A fitted model's guesses for known or invented materials:

[ML-r²SCAN] a-SiO2/a-HfO2 interface with Th–Mg oxide interlayer (cation ratio 75:25) (remark: a learned potential made the glass; this method failed a lab check; the HfO2 is largely crystalline): threshold shift = -0.387 V
[ML-r²SCAN] amorphous SiO2/HfO2 with an oxide layer of 75% Ca and 25% Pb (remark: a learned potential made the glass; this method failed a lab check; the HfO2 is largely crystalline): threshold shift = -0.905 V
[ML-r²SCAN] a-SiO2/a-HfO2 interface with V–Te oxide interlayer (cation ratio 75:25) (remark: a learned potential made the glass; this method failed a lab check; the HfO2 is largely crystalline): threshold shift = -0.474 V
[ML-r²SCAN] a-SiO2/a-HfO2 interface with Sr–Be oxide interlayer (cation ratio 50:50) (remark: a learned potential made the glass; this method failed a lab check; the HfO2 is largely crystalline): threshold shift = -0.660 V
[ML-r²SCAN] amorphous SiO2/HfO2 with an oxide layer of 50% Cs and 50% Hg (remark: a learned potential made the glass; this method failed a lab check; the HfO2 is largely crystalline): threshold shift = -1.664 V
[ML-r²SCAN] amorphous SiO2/HfO2 with an oxide layer of 75% Bi and 25% B (remark: a learned potential made the glass; this method failed a lab check; the HfO2 is largely crystalline): threshold shift = -0.702 V
[ML-r²SCAN] a-SiO2/a-HfO2 interface with Al–Mo oxide interlayer (cation ratio 50:50) (remark: a learned potential made the glass; this method failed a lab check; the HfO2 is largely crystalline): threshold shift = 0.028 V
[ML-r²SCAN] a-SiO2/a-HfO2 interface with Tm–La oxide interlayer (cation ratio 75:25) (remark: a learned potential made the glass; this method failed a lab check; the HfO2 is largely crystalline): threshold shift = -0.359 V
[ML-r²SCAN] a-SiO2/a-HfO2 interface with W–Lu oxide interlayer (cation ratio 75:25) (remark: a learned potential made the glass; this method failed a lab check; the HfO2 is largely crystalline): threshold shift = -0.123 V
[ML-r²SCAN] a-SiO2/a-HfO2 interface with Ga–Sr oxide interlayer (cation ratio 75:25) (remark: a learned potential made the glass; this method failed a lab check; the HfO2 is largely crystalline): threshold shift = -0.316 V
[ML-r²SCAN] a-SiO2/a-HfO2 interface with La–V oxide interlayer (cation ratio 50:50) (remark: a learned potential made the glass; this method failed a lab check; the HfO2 is largely crystalline): threshold shift = -0.386 V
[ML-r²SCAN] a-SiO2/a-HfO2 interface with Tb–Sn oxide interlayer (cation ratio 75:25) (remark: a learned potential made the glass; this method failed a lab check; the HfO2 is largely crystalline): threshold shift = -0.333 V
[ML-r²SCAN] a-SiO2/a-HfO2 interface with Lu–V oxide interlayer (cation ratio 50:50) (remark: a learned potential made the glass; this method failed a lab check; the HfO2 is largely crystalline): threshold shift = -0.120 V
[ML-r²SCAN] a-SiO2/a-HfO2 interface with Ba–Ge oxide interlayer (cation ratio 75:25) (remark: a learned potential made the glass; this method failed a lab check; the HfO2 is largely crystalline): threshold shift = -1.127 V
[ML-r²SCAN] a-SiO2/a-HfO2 interface with V–Yb oxide interlayer (cation ratio 50:50) (remark: a learned potential made the glass; this method failed a lab check; the HfO2 is largely crystalline): threshold shift = -0.117 V
[ML-r²SCAN] a-SiO2/a-HfO2 interface with Ca–Sn oxide interlayer (cation ratio 75:25) (remark: a learned potential made the glass; this method failed a lab check; the HfO2 is largely crystalline): threshold shift = -0.691 V
[ML-r²SCAN] stack with P oxide between amorphous SiO2 and amorphous HfO2 at a coverage of 10.9×10¹⁴ cations/cm² (remark: a learned potential made the glass; this method failed a lab check; the HfO2 is largely crystalline): threshold shift = -0.478 V
[ML-r²SCAN] a-SiO2/a-HfO2 interface with Li–Ba oxide interlayer (cation ratio 75:25) (remark: a learned potential made the glass; this method failed a lab check; the HfO2 is largely crystalline): threshold shift = -1.066 V
[ML-r²SCAN] a-SiO2/a-HfO2 interface with Ga–Nb oxide interlayer (cation ratio 50:50) (remark: a learned potential made the glass; this method failed a lab check; the HfO2 is largely crystalline): threshold shift = 0.001 V
[ML-r²SCAN] a-SiO2/a-HfO2 interface with In–Y oxide interlayer (cation ratio 50:50) (remark: a learned potential made the glass; this method failed a lab check; the HfO2 is largely crystalline): threshold shift = -0.263 V
[ML-r²SCAN] a-SiO2/a-HfO2 interface with U–V oxide interlayer (cation ratio 75:25) (remark: a learned potential made the glass; this method failed a lab check; the HfO2 is largely crystalline): threshold shift = -0.254 V
[ML-r²SCAN] amorphous SiO2/HfO2 stack with a layer of germanium oxide (remark: a learned potential made the glass; this method failed a lab check; the HfO2 is largely crystalline): threshold shift = -0.060 V
[ML-r²SCAN] amorphous SiO2/HfO2 with an oxide layer of 50% La and 50% Sn (remark: a learned potential made the glass; this method failed a lab check; the HfO2 is largely crystalline): threshold shift = -0.366 V
[ML-r²SCAN] amorphous SiO2/HfO2 with an oxide layer of 75% Sc and 25% Al (remark: a learned potential made the glass; this method failed a lab check; the HfO2 is largely crystalline): threshold shift = -0.073 V
[ML-r²SCAN] amorphous SiO2/HfO2 with an oxide layer of 75% Yb and 25% Zr (remark: a learned potential made the glass; this method failed a lab check; the HfO2 is largely crystalline): threshold shift = -0.199 V
[ML-r²SCAN] a-SiO2/a-HfO2 interface with Sr–Tm oxide interlayer (cation ratio 75:25) (remark: a learned potential made the glass; this method failed a lab check; the HfO2 is largely crystalline): threshold shift = -0.974 V
[ML-r²SCAN] a-SiO2/a-HfO2 interface with Gd–Eu oxide interlayer (cation ratio 75:25) (remark: a learned potential made the glass; this method failed a lab check; the HfO2 is largely crystalline): threshold shift = -0.451 V
[ML-r²SCAN] a-SiO2/a-HfO2 interface with Na–Ba oxide interlayer (cation ratio 75:25) (remark: a learned potential made the glass; this method failed a lab check; the HfO2 is largely crystalline): threshold shift = -1.575 V
[ML-r²SCAN] a-SiO2/a-HfO2 interface with Al–Au oxide interlayer (cation ratio 50:50) (remark: a learned potential made the glass; this method failed a lab check; the HfO2 is largely crystalline): threshold shift = -0.363 V
[ML-r²SCAN] amorphous SiO2/HfO2 with an oxide layer of 75% Gd and 25% Mo (remark: a learned potential made the glass; this method failed a lab check; the HfO2 is largely crystalline): threshold shift = -0.335 V
[ML-r²SCAN] amorphous SiO2/HfO2 with an oxide layer of 50% Pa and 50% Ta, at 3.6×10¹⁴ cations/cm² (remark: a learned potential made the glass; this method failed a lab check; the HfO2 is largely crystalline): threshold shift = -0.208 V
[ML-r²SCAN] a-SiO2/a-HfO2 interface with U–Sr oxide interlayer (cation ratio 75:25) (remark: a learned potential made the glass; this method failed a lab check; the HfO2 is largely crystalline): threshold shift = -0.350 V